Sc₅CrFe₆ (space group Cmmm); ML-DFT-r2SCAN; net spin moment 0.637 μB/atom
Cu₂InGeTe₄ (space group I4̄2m); ML-r²SCAN+rVV10; net spin moment 0.000 μB/atom